According to ML-r2SCAN+rVV10, Ba3Ca3Al2As6 (P4/mmm) has a shear modulus of 25.1 GPa.

At the ML-r2SCAN with HSE06's shift level, melt-quenched amorphous W0.19As0.21Se0.6 (remark: a learned potential made the glass; this method failed a lab check) shows an estimated Tauc gap of 1.63 eV.

At the ML-DFT (r2SCAN) level, the (102) surface plane of ScMg4Ag (P4/mmm) shows a work function of 3.76 eV.

According to ML-DFT (r2SCAN), amorphous Ti50Si50 oxide (remark: a learned potential made the glass) has an estimated gap with tail states of 3.15 eV.

According to an ML model of a learned potential, amorphous Al79Mg12Se9 oxide has a density of 3.06 g/cm³.

According to ML-DFT (r2SCAN), Ta3W2Os (P-3m1) has a shear modulus of 125 GPa.

At the ML-r2SCAN with HSE06 band edges level, interstitial H in NaLaGa4S8 (Fddd) (in the growth that favours it most) (remark: further charges may be stable) shows a formation energy with Fermi level in mid gap of 1.34 eV.

According to ML-r2SCAN+rVV10, a neutral Hf vacancy in CrHfTiO7 (Pbcm) (Hf-rich) has a formation energy of 15.11 eV.